None of the values below was calculated or measured; each is a machine-learned estimate of what the named method would yield. Some random noise has been added.

The surrogate HSE06 data give the binding energy (separated minus paired, all defects neutral) for an extra S atom between lattice sites next to the Hf interstitial in rutile SnO2 as 1.9 eV.
Note that the surrogate HSE06 pair stabilization energy (energy saved by combining two neutral defects into a neutral complex) for the nearest-neighbour pair of one Mg atom in place of a host Ti atom and the Br-on-O substitution in anatase TiO2 is 4.1 eV.
Based on surrogate HSE06, the incremental interstitial binding energy for the complex formed when N at an interstitial site joins the Te3V complex in silicon (remark: all defects neutral) is estimated at 1.83 eV.
Method: surrogate HSE06; property: pair binding energy (neutral charge states, negative if unbound); structure: monoclinic ZrO2 with a single Sb atom replacing O sitting right next to an extra S atom between lattice sites; value: about 2.86 eV.
Within surrogate r2SCAN, the segregation energy (negative when the best interface site is more stable than a site inside the semiconductor) for an interface between Yb and SiGe(110) containing an extra Cl atom between lattice sites (remark: an idealized interface) comes to -5.2 eV.
The table lists the surrogate r2SCAN+rVV10 relaxed separation work (lower of the values for leaving the impurity on the film or on the substrate) for the In(101)/BaF2(111) (fluorite structure) interface after the addition of Al at 6.1 atoms per nm² (remark: this method failed a lab check: a work of adhesion's change between two substrates) as about 0.6 J/m².
Estimated work of separation for the Re(0001)/PdSi(011) (MnP structure) interface with S at an areal density of 12.8 nm^-2 (remark: not checked against measurements) (surrogate r2SCAN): 0.3 J/m².
